Machine-learning estimates:

With ML-r2SCAN meta-GGA, we obtain for AlRh2Fe7 (P4/mmm, No. 123) a ΔHf of -0.2 eV atom⁻¹. Calculations on La(111) on NiGe(111) (MnP structure) with ML-r2SCAN+rVV10 (remark: this method failed a lab check) yield a work of separation of 3.0 J m-2.